compound & space group & theory & elastic constant (C13) [GPa] \\
\hline
Zr4SiSeS2 & P2/m & ML-r²SCAN & 85 \\